Estimates for ideal, clean interfaces

Calculations on Fddd TiGe2(010) on top of R-3m LiPb(11-20) with estimated r²SCAN+rVV10 yield a work of separation of 1.1 J/m². Calculations on Pm-3n Nb3Pt(100) on top of P63mc AlN(11-20) with estimated r²SCAN+rVV10 (remark: this method failed a lab check: work of separation) yield a work of separation of 3.1 J/m². Calculations on Sc(0001) on N-ended Ti3AlN(001) (antiperovskite structure) with estimated r²SCAN+rVV10 (remark: this method has passed no lab check, and failed one on pairs that react) yield a work of separation of 3.1 J/m². Calculations on the YOF(0001) (rhombohedral oxyfluoride structure)–Pt3Sn(111) interface with estimated r²SCAN+rVV10 (remark: this method failed a lab check: a work of adhesion's change between two substrates) yield a work of separation of 0.5 J/m².